Machine-learning estimates, not calculations

I4/mcm Mo5Si3(110) on Pm-3n V3Si(110) was studied in ML-r2SCAN+rVV10, where its work of separation equals 5.58 J/m².
Within ML-r2SCAN+rVV10, cubic TmAu(110) deposited on bcc chromium(111) is found to have a work of separation of 2.72 J/m².
Within ML-r2SCAN+rVV10, iron(110) deposited on rock salt-type potassium chloride (110) (remark: this method failed a lab check: a work of adhesion's change between two substrates) is found to have a work of separation of 0.63 J/m².
hexagonal titanium monoselenide (10-10) deposited on tetragonal copper gallium diselenide (110) was studied in ML-r2SCAN+rVV10 (remark: this method failed a lab check: work of separation), where its work of separation equals 0.51 J/m².